# Neural-network predictions for known or invented materials (not first-principles results)

| crystal | space group | case | method | unrelaxed formation energy [eV] |
|---|---|---|---|---|
| AgFe<sub>7</sub> | Fm-3m, No. 225 | neutral V<sub>Fe</sub>, Fe-rich | ML-DFT (r2SCAN) | 1.64 |
| GeO<sub>2</sub>Sn | R3m, No. 160 | neutral V<sub>Ge</sub>, Ge-rich | ML-r2SCAN+rVV10 | 2.71 |
| NbSiZr | P4/nmm, No. 129 | neutral V<sub>Zr</sub>, Zr-rich | ML-DFT (r2SCAN) | 4.46 |
| As<sub>4</sub>O<sub>14</sub>Rb<sub>2</sub>ScY | P2<sub>1</sub>2<sub>1</sub>2<sub>1</sub>, No. 19 | neutral V<sub>As</sub>, As-rich | ML-DFT (r2SCAN) | 13.0 |
| AuCF<sub>4</sub>MnO<sub>4</sub>Zn | P2<sub>1</sub>/c, No. 14 | neutral V<sub>C</sub>, C-rich | ML-DFT (r2SCAN) | 13.1 |
| AuAg | Pm-3m | neutral Au vacancy, Au-rich | ML-DFT (r2SCAN) | 0.77 |
| MnOTi<sub>3</sub> | Cmcm, No. 63 | neutral V<sub>Mn</sub>, Mn-rich | ML-DFT (r2SCAN) | 1.82 |
| AlTe<sub>3</sub> | Cmcm, No. 63 | neutral V<sub>Te</sub>, Te-rich | ML-r2SCAN+rVV10 | 1.11 |